Values estimated by a neural network:

ML-r2SCAN and r2SCAN+rVV10 gives tetragonal CdIn$_{2}$S$_{4}$ (I$\bar{4}$, no. 82) an ε$_{∞}$ of 5.5.
ML-HSE06 predicts that Cd2Ta2O7 (Fd-3m) has an ε(0) of 124.
ML-r2SCAN+rVV10 predicts that a stack of two FeOI monolayers (remark: this method failed a lab check) has a work of adhesion of 0.26 J/m^2.
ML-r²SCAN predicts that Au with Cu in solid solution (600 K) has a free energy of solute segregation to grain boundaries of -0.1 eV.